crystal & method & shortest distance across [Å] \\
\hline
Fm-3m TaC(100) on Cmc21 Zn2PN3(100) & ML-r2SCAN+rVV10 & 2.11 \\